SrZnBr4 (Pnna); ML-r²SCAN+rVV10; isotropic average of the lattice thermal conductivity tensor at 300 K without isotopic disorder (phonon Boltzmann equation, r2SCAN meta-GGA): 0.6 W/(m·K)
MgOF (C2/m), 300 K; ML-r²SCAN+U; lattice thermal conductivity without isotope scattering: 20 W/(m·K)
Ag2AlBS4 (I-4); ML-r²SCAN; isotropic average of the lattice thermal conductivity tensor at 300 K without isotopic disorder (phonon Boltzmann equation, r2SCAN meta-GGA): 1.2 W/(m·K)
In2SnO4F2 (Pnma); ML-r²SCAN; isotropic average of the lattice thermal conductivity tensor at 300 K without isotopic disorder (phonon Boltzmann equation, r2SCAN meta-GGA): 5 W/(m·K)
AgGa2SbTe2 (Cmc2_1), 300 K; ML-r²SCAN+rVV10; lattice thermal conductivity without isotope scattering: 2.4 W/(m·K)
ScSiSe3 (P-31m), 300 K; ML-r²SCAN+rVV10; lattice thermal conductivity without isotope scattering: 8 W/(m·K)
Mg4Ta6Ni2O21 (P-3m1), 300 K; ML-r²SCAN; lattice thermal conductivity without isotope scattering: 5 W/(m·K)
NaLi3MgN2 (Pca2_1); ML-r²SCAN+rVV10; isotropic average of the lattice thermal conductivity tensor at 300 K without isotopic disorder (phonon Boltzmann equation, r2SCAN meta-GGA): 6 W/(m·K)